These calculated values have been blurred a little, so none is exact

formula & space group & system & functional & remark & result \\
\hline
monoclinic HfO2 & P21/c & Sn-on-Hf substitution immediately neighbouring H at an interstitial site & approximate HSE06 & - & pair binding energy (Sn_Hf(-2) + H_i(-1) → Sn_Hf–H_i(-3)) -0.15 eV \\
bixbyite In2O3 & - & Hf occupying one In site next to Zr at a site normally held by In & approximate HSE06 & - & binding energy (positive if they attract) (Fermi level at the host's own trapped hole's level) 0.03 eV \\
α-GaN & - & Si_Ga substitutional defect directly beside the Sn-on-Ga substitution & approximate HSE06 & - & binding energy (positive if they attract) (Si_Ga(+1) + Sn_Ga(+1) → Si_Ga–Sn_Ga(+2)) -0.47 eV \\
cubic CdTe & - & Ga on Cd's site next to In on Cd's site & approximate HSE06 & - & binding energy with the Fermi level at the valence band's top -0.3 eV \\
2H-AlN & - & S_N-Sc_Al complex & approximate HSE06 & - & binding energy evaluated at the valence band's top 0.1 eV \\
zinc-blende SiGe & F-43m & nearest-neighbour pair of one C atom in place of a host Si atom and P on the Ge sublattice, an ordered alloy & approximate HSE06 & C_Si–P_Ge(0) can rearrange into a lower defect; C_Si(0) can rearrange into a lower defect & binding energy (positive if they attract) (C_Si(0) + P_Ge(+1) + e⁻ → C_Si–P_Ge(0)) 0.25 eV \\
bulk hexagonal BN & - & O_N substitutional defect and the B monovacancy side by side & approximate HSE06 & v_B can rearrange into a lower defect & binding energy (positive if they attract) (between neutral defects) 6.36 eV \\
alpha-Al2O3 & - & extra, interstitial H atom paired with a H atom at an interstitial site & approximate HSE06 & - & binding energy of the pair in charge state 0 2.99 eV \\
monoclinic ZrO2 & - & Si_Zr-F_i complex & approximate HSE06 & Si_Zr–F_i can rearrange into a lower defect; the host may rearrange around Si_Zr–F_i(+2); F_i(+1) can rearrange into a lower defect; F_i can rearrange into a lower defect & binding energy of the pair in charge state +2 0.42 eV \\
diamond (C) & - & substitutional P on the C site directly beside an extra H atom between lattice sites & approximate HSE06 & - & binding energy (positive if they attract) (P_C(+1) + H_i(-1) → P_C–H_i(0)) 2.12 eV \\
zinc-blende GaP & - & S on P's site next to Zn on Ga's site & approximate HSE06 & - & complex binding energy with E_F at mid-gap 0.75 eV \\
sinoite (Si2N2O) & - & F_O substitutional defect and Al occupying one Si site on neighbouring sites & approximate HSE06 & - & charge-conserving binding energy for Al_Si(-1) + F_O(+1) → Al_Si–F_O(0) 1.36 eV \\
HfZrO4 & Pc & Sr_Hf substitutional defect immediately neighbouring La at a site normally held by Zr, an ordered alloy & approximate HSE06 & - & neutral binding energy 0.42 eV \\
4H-SiC & - & Sc_Si-Sc_Si complex & approximate HSE06 & - & binding energy (attraction positive) for Sc_Si(-1) + Sc_Si(-1) → Sc_Si–Sc_Si(-2) -0.4 eV \\
quartz (SiO2) & P3221 & nearest-neighbor pair of a copper interstitial and carbon at a silicon site & approximate HSE06 & C_Si–Cu_i can rearrange into a lower defect & neutral binding energy 1.45 eV \\
hexagonal La2O3 & - & one N atom in place of a host O atom as a nearest neighbour of a vacancy on the O sublattice & approximate HSE06 & a level of v_O(-1) may be missing; a level of N_O–v_O may be missing & binding energy of the -2 complex -0.27 eV \\